Output of a DFT surrogate for known or invented materials (not calculations)

formula & symmetry & system & theory & E$_{form}$ [eV] \\
\hline
Zn$_{2}$Co$_{2}$Mg$_{3}$Ge$_{4}$ & Imm2 & neutral vacant Ge site (Vac$_\text{Ge}$), Ge-rich & ML-DFT-r2SCAN & 1.35 \\
Al$_{3}$Cu$_{2}$Ca & P6/mmm & neutral vacant Al site (Vac$_\text{Al}$), Al-rich & ML-DFT-r2SCAN & 1.67 \\
CaS & Fm-3m & neutral S vacancy, S-rich & ML-DFT-r2SCAN & 5.37 \\
Hg5In2Se8 & I-4m2 & neutral Se vacancy, Se-rich & ML-r²SCAN+rVV10 & 1.33 \\
BeO$_{2}$ & R$\bar{3}$m & neutral vacant O site (Vac$_\text{O}$), O-rich & ML-r²SCAN+U & 0.71 \\
MgHf$_{3}$Te & Pnma & neutral vacant Te site (Vac$_\text{Te}$), Te-rich & ML-DFT-r2SCAN & 3.63 \\
BiBS$_{3}$ & Pnma & neutral vacant S site (Vac$_\text{S}$), S-rich & ML-HSE06+D3 & 2.13 \\
TaO$_{5}$P & Cc & neutral vacant P site (Vac$_\text{P}$), P-rich & ML-DFT-r2SCAN & 13.08 \\